Estimates for ideal, clean interfaces

Formula	Functional	Remark	Work of separation [J/m²]
Fm-3m NaF(100)/Fm-3m RbH(100)	estimated r2SCAN+rVV10	-	0.2
Cmcm NbB(001) on Cmce LaOS(201)	estimated r2SCAN+rVV10	this method failed a lab check: work of separation	2
I4/mmm In(110)/I4/mmm VNi$_{3}$(001)	estimated r2SCAN+rVV10	-	2.8
C2/c Ta$_{6}$S(100)/F-43m GaP(110)	estimated r2SCAN+rVV10	this method failed a lab check: work of separation	2.3
Fm-3m CoSi$_{2}$(110)/I4/m Ti$_{5}$Te$_{4}$(100)	estimated r2SCAN+rVV10	-	1.2
Fm-3m Co2MnAl(100) on Fm-3m MgO(100)	estimated r2SCAN+rVV10	this method failed a lab check: work of separation	1.9
P2$_{1}$/m MoTe$_{2}$(001)/F-43m ScPtSb(110)	estimated r2SCAN+rVV10	this method failed a lab check: work of separation	0.8
Fm-3m LaN(100) on P42/nmc HfO2(100)	estimated r2SCAN+rVV10	-	1.1
P-43m Cu$_{3}$VSe$_{4}$(110)/P31c Si$_{3}$N$_{4}$(10-10)	estimated r2SCAN+rVV10	-	1.4
I4$_{1}$/amd TbAsO$_{4}$(110)/Pnma SrCaGe(100)	estimated r2SCAN+rVV10	-	1
P6/mmm TiB$_{2}$(0001)/I4/mmm Ba$_{4}$As$_{2}$O(101)	estimated r2SCAN+rVV10	this method failed a lab check: work of separation	1.8
P-6m2 MoP(0001)/Fm-3m Co$_{2}$FeAl(100)	estimated r2SCAN+rVV10	-	5.2